Estimates, from a fitted model

For each compound: ML-estimated band gap [eV]; ML-estimated volume per atom [Å³]
Rb$_2$Ni$_3$(As$_2$O$_7$)$_2$ 3.61, 14.26
CrV(TeO$_4$)$_2$ 2.14, 13.01
MoSe$_{1.83}$Te$_{0.17}$ 1.43, 20.5
MgCuBiS3 1.09, 20.6
BSr$_6$ITe$_7$ 2.16, 35.1
SrRe2O8 4.08, 16.29
Sn2BiO2Br3 2.12, 25.4
ZnCu$_2$Si$_{0.39}$Sn$_{0.61}$S$_4$ 1.88, 19.25
Si$_{0.05}$Sn$_{0.95}$S 1.23, 24.6
In0.85Ga0.15P 1.56, 24.6
SbF$_{10}$ 5.02, 15.55
TeBr 1.40, 33.5
Ca$_3$Mg$_6$Zn$_3$N$_8$ 2.56, 13.05
Mo$_{0.3}$W$_{0.7}$Se$_2$ 1.59, 20.2
Cu$_{0.6006}$Ag$_{0.4004}$Ga$_{4.386}$Se$_{8.613}$ 1.62, 24.2
EuO$_2$ 2.31, 13.14
NaMg(SO4)Cl 7.38, 14.15
CoCd$_4$Te$_5$ 1.34, 31.5
NaTc$_{0.8}$Re$_{0.2}$O$_4$ 3.20, 14.18
NbNi$_4$PO$_9$ 3.17, 10.70
V$_{0.12}$Al$_{1.88}$O$_3$ 4.06, 9.09
Al0.33In0.67P 2.16, 23.6
BaMg$_2$As$_2$ 1.55, 26.9
Ba$_3$Ho$_2$P$_{3.8}$Sn$_{0.2}$S$_{16}$ 3.08, 24.8